ML-r2SCAN+rVV10 with HSE06 band edges gives monolayer BiOI on VS2 (remark: this method failed a lab check) a Schottky barrier to the conduction band of 0.79 eV.